Estimated by a model fitted to DFT

| Compound | Theory | Remark | Work of separation [J/m²] |
|---|---|---|---|
| interface between Sn (100) and Ga₂O₃ (0001) (corundum type) | ML-estimated r²SCAN+rVV10 | this method failed a lab check: a work of adhesion's change between two substrates | 0.8 |
| Pm3̄m ZrRu (110) on top of I4̄2d CuBSe₂ (101) | ML-estimated r²SCAN+rVV10 | this method failed a lab check: work of separation | 2.36 |
| P6322 BaAl2O4(0001) on R-3 ZnTiO3(0001) | ML-estimated r²SCAN+rVV10 | - | 2.42 |
| P-4m2 InGaP2(100) [zincblende (110)] on Pbca PdSe2(001) | ML-estimated r²SCAN+rVV10 | - | 0.45 |
| Pm3̄m YMg (100) on top of F4̄3m AgI (110) | ML-estimated r²SCAN+rVV10 | this method failed a lab check: work of separation | 1.82 |
| I4/mmm HfH₂ (101) on top of Pm3̄m Ti₃AlN (100) | ML-estimated r²SCAN+rVV10 | - | 2.73 |
| Pm3̄m PbTiO₃ (100) on top of Fm3̄m GeTe (100) | ML-estimated r²SCAN+rVV10 | - | 0.68 |
| P4/mmm TiAlN2(001) [rock salt (100)] on I4/mmm MoSi2(001) | ML-estimated r²SCAN+rVV10 | - | 2.51 |
| Pm-3n Cr3Si(110) on I41/amd Sn(100) | ML-estimated r²SCAN+rVV10 | - | 3.28 |
| Pm3̄m LuMg (100) on top of Pmmn Cu₃Al (100) | ML-estimated r²SCAN+rVV10 | - | 2.87 |
| interface between La (111) and Ta-terminated ε-Fe2N-type Ta₂N (101̄1) | ML-estimated r²SCAN+rVV10 | this method has passed no lab check, and failed one on pairs that react | 3.29 |
| I4₁/amd Zr₉S₂ (001) on top of Pm3̄m RbCaF₃ (100) | ML-estimated r²SCAN+rVV10 | this method failed a lab check: work of separation | 0.93 |
| Fm3̄m PbSe (100) on top of Pnma BaBr₂ (100) | ML-estimated r²SCAN+rVV10 | - | 0.29 |
| Pm3̄m Sc₃InN (110) on top of Pm3̄n Nb₃Ge (110) | ML-estimated r²SCAN+rVV10 | - | 3.04 |
| P6₃/mmc Hf (0001) on top of F4̄3m SiGe (110) | ML-estimated r²SCAN+rVV10 | this method failed a lab check: work of separation | 3.52 |
| Fm-3m CaF2(110) on Fm-3m K2S(110) | ML-estimated r²SCAN+rVV10 | - | 0.79 |
| Pbam Ti₉Se₂ (010) on top of Fm3̄m YSb (100) | ML-estimated r²SCAN+rVV10 | - | 1.35 |
| P6₃/mmc Ru (101̄0) on top of I4₁/a SrMoO₄ (101) | ML-estimated r²SCAN+rVV10 | this method failed a lab check: work of separation | 0.89 |
| Pmna PdP₂O₆ (210) on top of Pnnm In₄Se₃ (100) | ML-estimated r²SCAN+rVV10 | - | 1.4 |
| P4/mmm CoPt (001) on top of Fm3̄m Co (110) | ML-estimated r²SCAN+rVV10 | - | 4.29 |
| Fm3̄m BaF₂ (110) on top of R3̄m KHoS₂ (101̄4) | ML-estimated r²SCAN+rVV10 | - | 0.67 |
| Pm3̄m LiTl (110) on top of P4₂/nmc ZrO₂ (101) | ML-estimated r²SCAN+rVV10 | this method failed a lab check: work of separation | 0.83 |
| P6₂22 NbSi₂ (101̄1) on top of P6₃/mmc InSe (0001) | ML-estimated r²SCAN+rVV10 | this method failed a lab check: work of separation | 0.55 |
| Fm3̄m YH₂ (111) on top of Pa3̄ PdSb₂ (110) | ML-estimated r²SCAN+rVV10 | - | 1.64 |